Rough figures, taken from calculations and perturbed at random

{"compound": "Hf0.5Zr0.5O2 in hafnia's polar orthorhombic form, with Hf and Zr in alternate (001) planes", "system": "S(i)(+2)", "method": "approximate HSE06", "migration barrier (along [1 0 0]) [eV]": 1.21}